Estimated by a model fitted to DFT

| formula | theory | remark | interfacial work of separation [J/m²] |
|---|---|---|---|
| rhombohedral CuAlO2(01-12) with a SrNbO3(010) overlayer | ML-estimated r2SCAN+rVV10 | this method failed a lab check: work of separation | 1.62 |